A fitted model's guesses for possibly hypothetical materials.

We ran ML-r²SCAN+U on Fe3(CrS4)2(S2)4 (No. 1) and found that its stiffness coefficient c11 is 104 GPa.
We ran ML-r²SCAN+rVV10 on As-Se-Ge-In glass (43 at.% Se, 8 at.% Ge and 6 at.% In, balance As) (remark: a learned potential made the glass) and found that its mean coordination number (MCN) is 2.8.
When Ba2AlTiSi2O9F (P1) (at 300 K) is calculated with ML-r2SCAN, the lattice heat diffusivity is 1.13 mm²/s.
We ran ML-r²SCAN shifted to the HSE06 gap + spin-orbit coupling on BaPbF4 (P4/mmm) and found that its limiting efficiency of a 0.5-micrometre-thick solar cell based on the direct absorption spectrum is 0.0 %.